{"compound": "Cmce Bi2TeO6(010) on P42/mnm Bi2MgO6(101)", "method": "ML-r²SCAN+rVV10 with HSE06 band edges", "valence offset (film less substrate) [eV]": 0.26}
{"compound": "ZrCl2(0001) (R3m) on a Ba3As14(010) (P2_1/c) substrate", "method": "ML-r²SCAN+rVV10 with HSE06 band edges", "valence offset (film less substrate) [eV]": 0.75}
{"compound": "La2O2S(0001) (P-3m1) on a K2HgO2(001) (I4/mmm) substrate", "method": "ML-r²SCAN+rVV10 with HSE06 band edges", "valence offset (film less substrate) [eV]": 0.33}
{"compound": "Sr3Ti2O7(001) (I4/mmm) on a CuGaS2(101) (I-42d) substrate, coincidence cell 2", "method": "ML-r²SCAN+rVV10 with HSE06 band edges", "valence offset (film less substrate) [eV]": -0.75}
{"compound": "MgGeAs2(001) (I-42d) on a Te2SO7(010) (Pmn2_1) substrate", "method": "ML-r²SCAN+rVV10 with HSE06 band edges", "valence offset (film less substrate) [eV]": 3.41}
{"compound": "Cu2GeSe3(010) (Cc) on a SnO2(101) (P4_2/mnm) substrate, coincidence cell 2", "method": "ML-r²SCAN+rVV10 with HSE06 band edges", "valence offset (film less substrate) [eV]": 2.66}
{"compound": "Fm-3m ZrO2(110) on I4/m XeIF7(001)", "method": "ML-r²SCAN+rVV10 with HSE06 band edges", "valence offset (film less substrate) [eV]": 3.02}
{"compound": "Ca2SiO4(100) (Pnma) on a RbSmO2(10-11) (R-3m) substrate", "method": "ML-r²SCAN+rVV10 with HSE06 band edges", "remark": "4f levels left out", "valence offset (film less substrate) [eV]": -0.38}
{"compound": "MgTa2O6(101) (P4_2/mnm) on a Cu3TaTe4(100) (P-43m) substrate", "method": "ML-r²SCAN+rVV10 with HSE06 band edges", "valence offset (film less substrate) [eV]": -2.93}
{"compound": "F-43m GaAs(110) on Fd-3m Si(111)", "method": "ML-r²SCAN+rVV10 with HSE06 band edges", "valence offset (film less substrate) [eV]": -0.16}
{"compound": "GaP(110) (F-43m) on a Li2AgSb(110) (F-43m) substrate", "method": "ML-r²SCAN+rVV10 with HSE06 band edges", "valence offset (film less substrate) [eV]": -1.37}
{"compound": "NaTlO2(10-14) (R-3m) on a ScOF(0001) (R-3m) substrate", "method": "ML-r²SCAN+rVV10 with HSE06 band edges", "valence offset (film less substrate) [eV]": 0.99}